{"formula": "Ba10La3Mg5Pt9", "sg": "Pmc21", "xc": "ML-r2SCAN", "smallest intraband plasma frequency [eV]": 1.30}
{"formula": "tetragonal Mg6AlMoPd15Pt", "sg": "I4mm", "xc": "ML-r2SCAN", "smallest intraband plasma frequency [eV]": 2.46}
{"formula": "NiZn4", "sg": "Immm", "xc": "ML-r2SCAN", "smallest intraband plasma frequency [eV]": 5.60}
{"formula": "orthorhombic LuOsPd", "sg": "Imma", "xc": "ML-r2SCAN", "smallest intraband plasma frequency [eV]": 3.49}
{"formula": "tetragonal Sr2NiPd3Al4", "sg": "I4/mmm", "xc": "ML-r2SCAN", "smallest intraband plasma frequency [eV]": 3.60}
{"formula": "monoclinic Sr4PdN", "sg": "C2/c", "xc": "ML-r2SCAN", "smallest intraband plasma frequency [eV]": 1.54}
{"formula": "monoclinic Sc2ZrMoN4", "sg": "P2/m", "xc": "ML-r2SCAN", "smallest intraband plasma frequency [eV]": 2.57}
{"formula": "ZrWRh2", "sg": "P4/mmm", "xc": "ML-r2SCAN", "smallest intraband plasma frequency [eV]": 5.90}
{"formula": "orthorhombic BaPt5Si2", "sg": "Immm", "xc": "ML-r2SCAN", "smallest intraband plasma frequency [eV]": 3.20}
{"formula": "tetragonal Y2NiIn8", "sg": "P4/mmm", "xc": "ML-r2SCAN", "smallest intraband plasma frequency [eV]": 3.66}
{"formula": "Ti4CAs2", "sg": "Pbam", "xc": "ML-r2SCAN", "smallest intraband plasma frequency [eV]": 1.84}
{"formula": "NiPdPt2", "sg": "Pmm2", "xc": "ML-r2SCAN", "smallest intraband plasma frequency [eV]": 4.93}